Estimated by a model fitted to DFT

anti-ThCr2Si2-type La2BiO2(101)/cubic PtSn2(111) / estimated r2SCAN+rVV10 / work of separation: 1 J/m²
Al3Sc(111) on Ta-ended TaN(10−12) (tungsten carbide structure) / estimated r2SCAN+rVV10 (remark: this method has passed no lab check, and failed one on pairs that react) / work of separation: 3.1 J/m²
hexagonal praseodymium(0001)/monoclinic Pt5Se4(001) / estimated r2SCAN+rVV10 / work of separation: 2.9 J/m²
cubic barium fluoride (110)/orthorhombic KAs(001) / estimated r2SCAN+rVV10 / work of separation: 0.6 J/m²
orthorhombic titanium digermanide (010)/cubic lead selenide (111) / estimated r2SCAN+rVV10 (remark: this method failed a lab check: work of separation) / work of separation: 0.7 J/m²
Pm-3m NiAl(110) on Pnma ThS2(011) / estimated r2SCAN+rVV10 (remark: this method failed a lab check: work of separation) / work of separation: 1.3 J/m²
fcc nickel(111)/rhombohedral magnesium titanate (01-12) / estimated r2SCAN+rVV10 (remark: this method failed a lab check: work of separation) / work of separation: 1.4 J/m²
orthorhombic chromium monoboride (010)/tetragonal Ba2ZnN2(001) / estimated r2SCAN+rVV10 (remark: this method failed a lab check: work of separation) / work of separation: 2.4 J/m²
R-3m AgScO2(0001) on P4/nmm SrHBr(001) / estimated r2SCAN+rVV10 / work of separation: 0.5 J/m²
cubic scandium nitride (100)/tetragonal Ag2BaGeS4(001) / estimated r2SCAN+rVV10 / work of separation: 0.7 J/m²
cubic niobium carbide (100)/hexagonal cadmium(10-10) / estimated r2SCAN+rVV10 / work of separation: 1.1 J/m²
Cmcm Hf3AlN(021) on I-42d CuGaSe2(101) / estimated r2SCAN+rVV10 (remark: this method failed a lab check: work of separation) / work of separation: 2.3 J/m²
Pnnm FeP2(101) on I-42m Cu2CdSnS4(001) / estimated r2SCAN+rVV10 / work of separation: 0.9 J/m²
Heusler Co2MnGe(110)/orthorhombic indium monosulfide (010) / estimated r2SCAN+rVV10 (remark: this method failed a lab check: work of separation) / work of separation: 1.8 J/m²
titanium dioxide (101) (rutile structure)–potassium(110) interface / estimated r2SCAN+rVV10 (remark: this method failed a lab check: a work of adhesion's change between two substrates) / work of separation: 0.9 J/m²
orthorhombic zirconium monosilicide (001)/body-centered tetragonal indium(110) / estimated r2SCAN+rVV10 / work of separation: 1.6 J/m²
Au(111) on TiC(110) (rock salt structure) / estimated r2SCAN+rVV10 (remark: this method has passed no lab check, and failed one on pairs that react) / work of separation: 2.9 J/m²
P6/mmm YB2(11-20) on C2/m NbSb2(001) / estimated r2SCAN+rVV10 / work of separation: 2.8 J/m²
hexagonal Ti3Se4(10-10)/MAX-phase V2GaC(0001) / estimated r2SCAN+rVV10 / work of separation: 2.7 J/m²
tantalum nitride (10−10) (tungsten carbide structure)–potassium(110) interface / estimated r2SCAN+rVV10 (remark: this method has passed no lab check, and failed one on pairs that react) / work of separation: 1.2 J/m²
orthorhombic lead(II) oxide (100)/orthorhombic SrCaSi(001) / estimated r2SCAN+rVV10 / work of separation: 0.6 J/m²
silica(100) (rutile structure)–hafnium(0001) interface / estimated r2SCAN+rVV10 (remark: this method failed a lab check: a work of adhesion's change between two substrates) / work of separation: 1.4 J/m²
cubic YZn(111)/rhombohedral antimony(0001) / estimated r2SCAN+rVV10 / work of separation: 2.2 J/m²
tetragonal pentamolybdenum trisilicide (110)/rhombohedral LiPb(01-12) / estimated r2SCAN+rVV10 / work of separation: 2 J/m²